Surrogate-model predictions for materials that may not exist.

Q: What does ML-r2SCAN give for VNb5C4 (C2/m) (remark: probably metallic, and in good metals electrons carry most of the heat)?
A: The minimum lattice thermal conductivity is 1.60 W/(m K).

Q: What does ML-r2SCAN give for AsPtIn (Pnma, #62) (remark: probably metallic, and in good metals electrons carry most of the heat)?
A: The minimum lattice thermal conductivity is 0.540 W/(m K).

Q: What does ML-r2SCAN give for MnTa6C3Te6 (C2/m) (remark: probably metallic, and in good metals electrons carry most of the heat)?
A: The minimum lattice thermal conductivity is 0.598 W/(m K).

Task: estimate the ML-r2SCAN result for Ca4Ge6Te3Pd2S3F6 (Cc, #9).
Answer: minimum lattice thermal conductivity 0.628 W/(m K)

Q: What does ML-r2SCAN give for Ti4AlGa2Mo3 (C2/m) (remark: probably metallic, and in good metals electrons carry most of the heat)?
A: The minimum lattice thermal conductivity is 1.08 W/(m K).

Task: estimate the ML-r2SCAN result for Fe7Co7Si2 (Cmmm, #65) (remark: probably metallic, and in good metals electrons carry most of the heat).
Answer: minimum lattice thermal conductivity 1.61 W/(m K)

Task: estimate the ML-r2SCAN result for Mn6Ge2WN2 (P-3m1, #164) (remark: probably metallic, and in good metals electrons carry most of the heat).
Answer: minimum lattice thermal conductivity 1.05 W/(m K)

Task: estimate the ML-r²SCAN+rVV10 result for BaRh3Ir (P21, #4) (remark: probably metallic, and in good metals electrons carry most of the heat).
Answer: minimum lattice thermal conductivity 0.645 W/(m K)

Q: What does ML-r2SCAN give for CrNb2Pt4 (C2/m, #12) (remark: probably metallic, and in good metals electrons carry most of the heat)?
A: The minimum lattice thermal conductivity is 0.86 W/(m K).

Task: estimate the ML-r2SCAN result for Sc3Ni8Pt (R3m, #160) (remark: probably metallic, and in good metals electrons carry most of the heat).
Answer: minimum lattice thermal conductivity 1.19 W/(m K)

Task: estimate the ML-r2SCAN result for ZrY4 (C2/m) (remark: probably metallic, and in good metals electrons carry most of the heat).
Answer: minimum lattice thermal conductivity 0.486 W/(m K)

Task: estimate the ML-r²SCAN+U result for TaV2O6 (C2/m, #12).
Answer: minimum lattice thermal conductivity 1.47 W/(m K)